At the ML-r²SCAN+rVV10 level, monoclinic CaFeAs7O20 (P21/m, monoclinic) (remark: without LO-TO splitting) shows a highest-frequency Γ mode without LO–TO splitting of 952 cm⁻¹.
According to ML-r²SCAN+rVV10, LiGa3P2Se2 (P-4m2) has an average LTC at 300 K excluding isotope scattering, from r2SCAN Boltzmann transport calculations of 23.1 W/m-K.